# Values estimated by a neural network for possibly hypothetical materials (not first-principles results)

[an ML model of the study of adsorption in HSE06+D4 (starting from r2SCAN's structures)] SmPd2Al2 (I4/mmm, #139), (103) surface plane: energy of adsorption of OH from the D4-corrected HSE06 hybrid functional = -1.9 eV
[ML-RPBE] CoV2Si6 (Immm), (103) surface: DFT-RPBE adsorption energy E_ads of H = -0.2 eV